Machine-learning estimates, not calculations

Task: estimate the surrogate r2SCAN+rVV10 result for a hexagonal Hf5Si3(10-11)/trigonal CaCd2As2(0001) junction (remark: this method failed a lab check: work of separation).
Answer: work of separation (WoS) 1.97 J m-2